ML-r2SCAN+rVV10 with HSE06 band edges gives Fd-3m SrPd2(111) on P4/nmm PbBrF(001) (remark: this method failed a lab check) an n-SBH of 0.10 eV.
ML-r2SCAN+rVV10 with HSE06 band edges predicts that Be(0001) (P6_3/mmc) deposited on Li3As(10-11) (P6_3/mmc) (remark: this method failed a lab check) has an n-SBH of 0.47 eV.
ML-r2SCAN+rVV10 with HSE06 band edges gives TiSi2(111) (Fddd) deposited on AlInP2(100) (P-4m2) [zincblende (110)] (remark: this method failed a lab check) an n-SBH of 0.90 eV.
ML-r2SCAN+rVV10 with HSE06 band edges predicts that Y2BiO2(001) (I4/mmm) deposited on AlGaAs2(100) (P-4m2) [zincblende (110)] (remark: this method failed a lab check) has an n-SBH of 0.97 eV.